compound	symmetry	method	spectral reflectance R(λ) at 633 nm [%]
ZnAu₃Ca₃	P6₃/m, No. 176	ML-r²SCAN	66.5
ScY₂As₃	P-3m1, No. 164	ML-r²SCAN	39.4
Ba2Y3Rh2	R3	ML-r²SCAN	49.5
Sc₂Zn₃Si₃Ru₂	P-6m2, No. 187	ML-r²SCAN	51.1